VTiGeC (P63mc), (0001)-oriented surface; ML-PBEsol; surface energy σ: 2.44 J/m2
NbMnLaSrO6 (Pc); ML-r2SCAN+U; hole mass: 9.2 m₀
GeIrSe (P21), substitutional N impurity at the Se site (N(Se)), in the growth environment that most promotes this defect; ML-r2SCAN with HSE06 band edges (remark: further charges may be stable); defect formation enthalpy with the Fermi energy at midgap: 3.41 eV
NiAl(110) bonded to LiTaO3(11−20); ML-r2SCAN+rVV10 (remark: this method failed a lab check); interfacial work of separation: 1.28 J/m2
Ba2Nb10O7 (I4/mmm); ML-r2SCAN; ħω_p: 3.01 eV
Al2ZnSrS5 (P321); ML-r2SCAN; hole mass: 1.68 m₀
amorphous B–Zn–Al–O (24.4 at.% B, 10.5 at.% Zn, 7.2 at.% Al and 57.9 at.% O); ML-r2SCAN+rVV10 (remark: a learned potential made the glass); volumetric mass density: 3.01 g cm⁻³
amorphous GeSiSbTeSe (atomic ratio Ge:Si:Sb:Te:Se = 16:9:37:27:11); ML-r2SCAN+D3 (remark: a learned potential made the glass); ΔE_form: 0.02 eV atom⁻¹